Surrogate-model predictions

h-BN (space group P63/mmc), Al on B's site next to Hf on B's site; estimated DFT-HSE06; binding energy (positive if bound) for (Al_{B}–Hf_{B})• formed from Al_{B}× + Hf_{B}•: 0.26 eV
GaAs, Cu_{Ga}–O_{i} complex; estimated DFT-HSE06; binding energy (positive if bound) for (Cu_{Ga}–O_{i})× formed from Cu_{Ga}× + O_{i}×: 0.25 eV
monoclinic ZrO2 (space group P21/c), Ba_{Zr}–H_{i} complex; ML-estimated DFT-HSE06; binding energy (positive if bound) for (Ba_{Zr}–H_{i})•• formed from Ba_{Zr}• + H_{i}•: 0.25 eV
alpha-Al2O3 (space group R-3c), interstitial Cl next to interstitial Co; ML-estimated DFT-HSE06; binding energy (positive if bound) for (Cl_{i}–Co_{i})••• formed from Cl_{i}• + Co_{i}••: -0.35 eV
alpha-quartz SiO2, Ca_{Si}–P_{O} complex; ML-estimated DFT-HSE06; binding energy (positive if bound) for (Ca_{Si}–P_{O})′′ formed from Ca_{Si}′′ + P_{O}×: 0.98 eV
β-Ga2O3, Si_{Ga}–C_{i} complex; surrogate DFT-HSE06; binding energy (positive if bound) for (Si_{Ga}–C_{i})• formed from Si_{Ga}• + C_{i}×: 0.16 eV
beta-SiC, Ca_{C}–Ca_{C} complex; ML-predicted DFT-HSE06; binding energy (positive if bound) for (Ca_{C}–Ca_{C})••• formed from Ca_{C}• + Ca_{C}••: 1.84 eV
A-type La2O3, Ti_{La}–Fe_{i} complex; surrogate DFT-HSE06; binding energy (positive if bound) for (Ti_{La}–Fe_{i})••••• formed from Ti_{La}• + Fe_{i}••••: 0.42 eV